Calculated results with some random noise added

hexagonal GaN, V_Ga vacancy by approximate HSE06 => charge transition level (-2/-3) below the conduction band minimum 1.13 eV
2H-AlN, nearest-neighbour pair of a single N interstitial and the Hf-on-Al substitution by approximate HSE06 => +2/+1 level below the conduction band minimum 4.8 eV
silicon, nearest-neighbor pair of a H atom at an interstitial site and a Se_Si substitution by approximate HSE06 => transition level below conduction band (+1/0) 0.7 eV
4H-SiC, Cl_C-V_C complex by approximate HSE06 (remark: Cl_C–v_C(0) has rearranged away from the named sites; Cl_C–v_C(-1) has rearranged away from the named sites) => 0/-1 level below the conduction band minimum 0.12 eV